# Estimates from a network trained on simulations for real and hypothetical materials

[ML-r2SCAN+rVV10] amorphous 23.5In2O3·33.3MgO·23.5SnO2·19.8SiO2 (remark: a learned potential made the glass): Young's modulus E = 110 GPa
[ML-r2SCAN+rVV10] amorphous In21Si25Se54 (remark: a learned potential made the glass): Young's modulus E = 25.9 GPa
[ML-r2SCAN+rVV10] amorphous MoGePTe (atomic ratio Mo:Ge:P:Te = 18:65:11:6) (remark: a learned potential made the glass): Young's modulus E = 84 GPa
[ML-r2SCAN+rVV10] amorphous Hf₁₆Ti₁₄.₃Lu₃.₇O₆₆ (remark: a learned potential made the glass): Young's modulus E = 133 GPa
[ML-r2SCAN+rVV10] amorphous AlTeS (atomic ratio Al:Te:S = 20:71:9) (remark: a learned potential made the glass): Young's modulus E = 21.9 GPa
[ML-r2SCAN+rVV10] amorphous Al₂₂.₁Zr₆.₈Hf₅.₆La₃O₆₂.₅ (remark: a learned potential made the glass): Young's modulus E = 138 GPa
[ML-r2SCAN+rVV10] amorphous LuS (atomic ratio Lu:S = 13:87) (remark: a learned potential made the glass): Young's modulus E = 16.2 GPa
[ML-r2SCAN+rVV10] amorphous Ta₁₉.₉In₁₂.₂O₆₇.₉ (remark: a learned potential made the glass): Young's modulus E = 98 GPa
[ML-r2SCAN+rVV10] amorphous Hf₂₅.₃Si₆.₃Na₃.₅O₆₄.₉ (remark: a learned potential made the glass): Young's modulus E = 120 GPa
[ML-r2SCAN] amorphous CuWP (atomic ratio Cu:W:P = 55:23:22) (remark: a learned potential made the glass; the modulus is about 15% above a fully relaxed glass's): Young's modulus E = 121 GPa
[ML-r2SCAN] amorphous Co61P30Si9 (remark: a learned potential made the glass; the modulus is about 15% above a fully relaxed glass's): Young's modulus E = 180 GPa
[ML-r2SCAN+rVV10] amorphous Pt64Al36 oxide (remark: a learned potential made the glass): Young's modulus E = 95 GPa
[ML-r2SCAN+rVV10] amorphous Hf–La–Y–O–N (19.7 at.% Hf, 13 at.% La, 9.2 at.% Y, 29.1 at.% O and 29.1 at.% N) (remark: a learned potential made the glass): Young's modulus E = 107 GPa
[ML-r2SCAN+rVV10] amorphous ZnGeSbS (atomic ratio Zn:Ge:Sb:S = 12:55:11:22) (remark: a learned potential made the glass): Young's modulus E = 62 GPa
[ML-r2SCAN+rVV10] amorphous Zr41Ba26P21Ge12 oxide (remark: a learned potential made the glass): Young's modulus E = 66 GPa
[ML-r2SCAN] amorphous Fe82P15As3 (remark: a learned potential made the glass; the modulus is about 15% above a fully relaxed glass's): Young's modulus E = 142 GPa